Learned estimates of DFT results for known or invented materials:

ML-HSE06 with spin–orbit coupling predicts that the interface of Ge0.71875Si0.28125 with Si0.5625Ge0.3125Sn0.125 on a (110) GaAs substrate (remark: this method failed a lab check) has a CBO (Si0.5625Ge0.3125Sn0.125 − Si0.28125Ge0.71875) of -0.15 eV. ML-DFT (r2SCAN) predicts that FrNbGa2SiO8 in C2/m, No. 12 has a m_h of 8.8 m_0. ML-r2SCAN with HSE06 band edges gives Co on Al's site in BaAl4O7 in Pmn21 (remark: further charges may be stable) a donor level (0/+) above E_v of 1.34 eV. ML-DFT (r2SCAN) gives Hg3Tl2O5Br2 in I4/mmm, No. 139 a bulk elastic modulus of 58 GPa. ML-r2SCANh gives RaSiP2 in C2/c, No. 15 an enthalpy of formation of -0.84 eV per atom. ML-r2SCAN+U predicts that Ra5Fe2O8 in R3m, No. 160 has an enthalpy of formation of -2.40 eV per atom. ML-r2SCAN+rVV10 gives TiAl(101) on TaC(110) (rock salt structure) (remark: this method failed a lab check) a work of interfacial separation per unit area of 4.55 J m-2. ML-hybrid DFT (HSE06) gives Ca2YMoO6 in P21/c, No. 14 an ε_inf of 4.42. ML-r2SCAN+rVV10 gives rhombohedral In6WO12 (0001) covered by face-centered cubic Ag (110) (remark: this method failed a lab check) an interface separation energy of 0.95 J m-2. ML-DFT (r2SCAN) gives Zr2PCl2 in P-3m1, No. 164 an electron-phonon resistivity at 300 K of 67 μΩ·cm. ML-r2SCAN+rVV10 gives amorphous Hf67Fe26Si7 oxide (remark: a learned potential made the glass) a density of 8.11 g cm⁻³. ML-r2SCAN with HSE06 band edges gives RhSn on 3C-SiC(110) (remark: this method failed a lab check) a barrier height Φ_Bn of 0.74 eV.